formula, symmetry, system, functional, remark, result
HfTi2AlN, "P4/mmm, #123", "neutral N vacancy, nitrogen-rich environment", ML-r2SCAN, -, E_f 4.12 eV
1L α-In2Se3 (octahedral In down) supported on Zn (0001), -, -, ML-r2SCAN+rVV10 with HSE06 band edges, this method failed a lab check, Schottky barrier Φ_n -0.52 eV